Surrogate-model predictions

Within ML-predicted HSE06, Ba on Ga's site next to F on O's site in InGaZnO4 (space group P2/m) (an ordered alloy) (remark: shallow levels aren't counted) is found to have a transition level above valence band (+1/0) of 0.84 eV.

Migration of the germanium interstitial in corundum alumina (q = +2) was studied in ML-r2SCAN, where its migration barrier equals 2.39 eV.

Sulfur on the oxygen site adjacent to the potassium interstitial (S_O–Kᵢ) in magnesium oxide was studied in ML-estimated HSE06, where its binding energy (positive if they attract) (S_O(+2) + K_i(+1) → S_O–K_i(+3)) equals -0.48 eV.

The fluorine interstitial adjacent to the vanadium interstitial in zinc blende GeSi (ordered mixed crystal) was studied in ML-HSE06, where its binding energy (positive if they attract) (Fermi level at the conduction band's bottom) equals 0.59 eV.

Se on S's site next to interstitial N in 2H-WS2 (space group P63/mmc) was studied in ML-predicted HSE06, where its binding energy (positive if they attract) (Se_S(0) + N_i(-1) → Se_S–N_i(-1)) equals -0.03 eV.

Within ML-HSE06, tantalum on the molybdenum site adjacent to the cobalt interstitial (Ta_Mo–Coᵢ) in 2H-molybdenum disulfide is found to have a binding energy (positive if they attract) (Fermi level at the valence band's top) of 0.51 eV.

Ba migration by the vacancy mechanism in Si (space group Fd-3m) (diamond-cubic, on Si's site, paired with a vacancy of Si, charge -2) was studied in ML-predicted r2SCAN, where its migration barrier equals 2.52 eV.

Within estimated HSE06, As on O's site next to Y on Si's site in α-quartz SiO2 (space group P3221) is found to have a binding energy (positive if they attract) (As_O(0) + Y_Si(-1) → As_O–Y_Si(-1)) of 0.88 eV.

Aluminum on the hafnium site adjacent to lutetium on the hafnium site (AlHf–LuHf) in monoclinic hafnium oxide (space group P2₁/c, #14) was studied in surrogate HSE06, where its binding energy (positive if they attract) (Al_Hf(0) + Lu_Hf(0) → Al_Hf–Lu_Hf(0)) equals 1.52 eV.

Li on Ga's site next to interstitial Ni in zinc-blende GaAs (space group F-43m) was studied in ML-HSE06, where its binding energy (positive if they attract) (Fermi level at mid-gap) equals 0.7 eV.

Arsenic on the nitrogen site adjacent to hafnium on the aluminum site (AsN–HfAl) in aluminum nitride was studied in ML-estimated HSE06 (remark: shallow levels aren't counted), where its transition level below conduction band (+1/0) equals 1.03 eV.

Aluminum on the yttrium site adjacent to carbon on the oxygen site (AlY–CO) in cubic yttrium oxide was studied in surrogate HSE06, where its binding energy (positive if they attract) (between neutral defects) equals 1.39 eV.

Within estimated HSE06, the complex formed by Re substituting for Sn and Sc substituting for Sn in alpha-SnO (remark: shallow levels aren't counted) is found to have a transition level above valence band (+2/+1) of 0.39 eV.

Mg on La's site next to Ti on Al's site in rhombohedral LaAlO3 (space group R-3c) was studied in estimated HSE06, where its binding energy (positive if they attract) (Mg_La(+1) + Ti_Al(+1) → Mg_La–Ti_Al(+2)) equals 0.14 eV.

The Ag–vacancy pair moving on the N sublattice in rock-salt zirconium nitride was studied in ML-estimated r2SCAN, where its migration barrier equals 3.7 eV.

Iron on the zirconium site adjacent to the potassium interstitial (Fe_Zr–Kᵢ) in m-zirconia was studied in ML-predicted HSE06 (remark: shallow levels aren't counted), where its transition level above valence band (+1/0) equals 0.99 eV.

Within ML-estimated r2SCAN, Cu migration by the interstitial mechanism in SiC (space group F-43m) (3C, charge +2) is found to have a migration barrier of 1.95 eV.

Within ML-HSE06, fluorine on the nitrogen site adjacent to the nickel interstitial (F_N–Niᵢ) in gallium nitride (remark: shallow levels aren't counted) is found to have a transition level above valence band (+3/+2) of 0.38 eV.

Zinc on the indium site adjacent to the carbon interstitial (Zn_In–Cᵢ) in indium phosphide was studied in estimated HSE06 (remark: shallow levels aren't counted), where its transition level above valence band (0/-1) equals 1.1 eV.

Migration of the chromium interstitial in zinc telluride (q = +3) was studied in estimated r2SCAN, where its migration barrier equals 1.15 eV.

Within estimated HSE06, magnesium on the silicon site adjacent to the chromium interstitial (Mg_Si–Crᵢ) in beta-silicon nitride is found to have a binding energy (positive if they attract) (Mg_Si(0) + Cr_i(+2) → Mg_Si–Cr_i(+2)) of 2.86 eV.

In on Ga's site next to Se on O's site in β-Ga2O3 (space group C2/m) was studied in surrogate HSE06 (remark: shallow levels aren't counted), where its transition level above valence band (+4/+2) equals 0.66 eV.

Molybdenum on the lanthanum site adjacent to zinc on the lanthanum site (MoLa–ZnLa) in hexagonal lanthanum oxide (space group P3̄m1, #164) was studied in estimated HSE06 (remark: shallow levels aren't counted), where its transition level below conduction band (-2/-3) equals 0.56 eV.

Within ML-estimated HSE06, a substitutional phosphorus atom adjacent to a substitutional zinc atom (PGe–ZnGe) in germanium is found to have a binding energy (positive if they attract) (P_Ge(+1) + Zn_Ge(-2) → P_Ge–Zn_Ge(-1)) of 0.9 eV.

Within ML-predicted HSE06, migration of the sulfur interstitial in rhombohedral yttrium oxyfluoride (q = -2) is found to have a migration barrier of 1.54 eV.

Ag on Be's site next to interstitial Ni in wurtzite BeO (space group P63mc) was studied in estimated HSE06, where its binding energy (positive if they attract) (between neutral defects) equals 3.68 eV.

Within estimated HSE06, sodium on the indium site adjacent to titanium on the indium site (NaIn–TiIn) in bixbyite indium oxide is found to have a binding energy (positive if they attract) (Na_In(-2) + Ti_In(+1) → Na_In–Ti_In(-1)) of 1.05 eV.

Within ML-HSE06, calcium on the zinc site adjacent to copper on the zinc site (CaZn–CuZn) in zinc blende ZnS (space group F4̄3m, #216) (remark: shallow levels aren't counted) is found to have a transition level above valence band (+1/0) of 0.11 eV.

Tungsten on the boron site adjacent to zirconium on the boron site (WB–ZrB) in zinc blende boron arsenide was studied in ML-estimated HSE06, where its binding energy (positive if they attract) (W_B(0) + Zr_B(+1) → W_B–Zr_B(+1)) equals 0.25 eV.

Within estimated HSE06, manganese on the boron site adjacent to strontium on the boron site (MnB–SrB) in hexagonal boron nitride (remark: shallow levels aren't counted) is found to have a transition level below conduction band (+1/0) of 3.95 eV.

Lithium on the aluminum site adjacent to magnesium on the aluminum site (LiAl–MgAl) in aluminum arsenide was studied in ML-predicted HSE06 (remark: shallow levels aren't counted), where its transition level above valence band (-1/-2) equals 0.67 eV.

Mn migration by the vacancy mechanism in TaC (space group Fm-3m) (rock-salt, on C's site, paired with a vacancy of C) was studied in ML-predicted r2SCAN, where its migration barrier equals 5.55 eV.